- Nb4Pt2Ag7Zn2Ge3 (P4/mmm): ML-DFT (PBEsol) shear modulus G 50 GPa
- triclinic FeSc17Ir6O36 (P1): ML-DFT (r2SCAN) shear modulus G 67 GPa